* orthorhombic NiGe (001)/cubic Y2O3 (110) interface: ML-r²SCAN+rVV10 with HSE06 band edges (remark: this method failed a lab check) p-type Schottky barrier 3.80 eV
* fcc Al (100)/orthorhombic K2Se3 (100) interface: ML-r²SCAN+rVV10 with HSE06 band edges (remark: this method failed a lab check) p-type Schottky barrier 0.88 eV
* rock-salt NdSb (100)/rhombohedral CaPdF6 (01-12) interface: ML-r²SCAN+rVV10 with HSE06 band edges (remark: this method failed a lab check; 4f levels left out) p-type Schottky barrier 3.65 eV
* Im-3m Ta(100) on Fm-3m CaO(100): ML-r²SCAN+rVV10 with HSE06 band edges (remark: this method failed a lab check) p-type Schottky barrier 4.48 eV
* cubic Cu3Au (111)/monoclinic AlGa3N4 (010) [wurtzite (11-20)] interface: ML-r²SCAN+rVV10 with HSE06 band edges (remark: this method failed a lab check) p-type Schottky barrier 2.07 eV
* P42/mnm MoO2(100) on I-42d CuAlTe2(001): ML-r²SCAN+rVV10 with HSE06 band edges (remark: this method failed a lab check) p-type Schottky barrier 0.42 eV
* Imm2 Cu2GeTe3(101) on F-43m AlP(110): ML-r²SCAN+rVV10 with HSE06 band edges (remark: this method failed a lab check) p-type Schottky barrier 1.47 eV
* AlB2-type YSi2 (11-20)/sulvanite-type Cu3VSe4 (100) interface: ML-r²SCAN+rVV10 with HSE06 band edges (remark: this method failed a lab check) p-type Schottky barrier 1.20 eV
* hexagonal Be (0001)/cubic C (110) interface: ML-r²SCAN+rVV10 with HSE06 band edges (remark: this method failed a lab check) p-type Schottky barrier 1.12 eV
* bcc K (110)/Ga5Ge3N (0001) [P63/mmc] interface: ML-r²SCAN+rVV10 with HSE06 band edges (remark: this method failed a lab check) p-type Schottky barrier 0.54 eV
* A15 Nb3Te (100)/cubic GaSb (100) interface: ML-r²SCAN+rVV10 with HSE06 band edges (remark: this method failed a lab check) p-type Schottky barrier 0.02 eV
* hexagonal Zr5Si3 (0001)/rhombohedral InSe (0001) interface: ML-r²SCAN+rVV10 with HSE06 band edges (remark: this method failed a lab check) p-type Schottky barrier 0.40 eV
* orthorhombic Nb2C (100)/rhombohedral RbLaSe2 (10-14) interface: ML-r²SCAN+rVV10 with HSE06 band edges (remark: this method failed a lab check) p-type Schottky barrier 2.44 eV
* orthorhombic Mo2C (010)/trigonal ZrSe2 (0001) interface, coincidence cell 2: ML-r²SCAN+rVV10 with HSE06 band edges (remark: this method failed a lab check) p-type Schottky barrier 0.71 eV
* hcp Os (0001)/monoclinic ScAl3N4 (010) [wurtzite (11-20)] interface: ML-r²SCAN+rVV10 with HSE06 band edges (remark: this method failed a lab check) p-type Schottky barrier 2.59 eV
* hexagonal WN (10-12)/tetragonal BaMoO4 (101) interface, coincidence cell 3: ML-r²SCAN+rVV10 with HSE06 band edges (remark: this method failed a lab check) p-type Schottky barrier 4.90 eV
* rutile IrO2 (110)/cubic CaO (100) interface: ML-r²SCAN+rVV10 with HSE06 band edges (remark: this method failed a lab check) p-type Schottky barrier 1.29 eV
* Fm-3m Rh2P(110) on Fm-3m NaCl(110): ML-r²SCAN+rVV10 with HSE06 band edges (remark: this method failed a lab check) p-type Schottky barrier 4.16 eV
* Pm-3m AuZn(110) on Pnnm In4Se3(010): ML-r²SCAN+rVV10 with HSE06 band edges (remark: this method failed a lab check) p-type Schottky barrier 0.37 eV
* tetragonal SrGa4 (112)/trigonal SrSb2O6 (10-12) interface: ML-r²SCAN+rVV10 with HSE06 band edges (remark: this method failed a lab check) p-type Schottky barrier 4.25 eV
* Pm-3m ThTe(110) on Fddd Sc2Se3(001): ML-r²SCAN+rVV10 with HSE06 band edges (remark: this method failed a lab check) p-type Schottky barrier 1.10 eV
* tetragonal TaMoN (001)/orthorhombic BaTiO3 (100) interface: ML-r²SCAN+rVV10 with HSE06 band edges (remark: this method failed a lab check) p-type Schottky barrier 3.29 eV
* hexagonal Ta4AlC3 (0001)/monoclinic AlGa3N4 (010) [wurtzite (11-20)] interface: ML-r²SCAN+rVV10 with HSE06 band edges (remark: this method failed a lab check) p-type Schottky barrier 2.69 eV
* P63/mmc Mo2GaC(0001) on Fd-3m Si(100): ML-r²SCAN+rVV10 with HSE06 band edges (remark: this method failed a lab check) p-type Schottky barrier 0.70 eV